{"compound": "Cs3Rb2Ag3H2O5", "space_group": "R3m", "method": "ML-r2SCAN+rVV10 shifted to the HSE06 gap", "long-wavelength birefringence": 0.100}
{"compound": "La3AgSnS7", "space_group": "P6_3", "system": "S-on-Sn antisite (SSn), at the chemical potential limit most favorable to the defect", "method": "ML-r2SCAN with HSE06 band edges", "remark": "further charges may be stable", "E_f(q = +2, EF = E_VBM) [eV]": 0.40}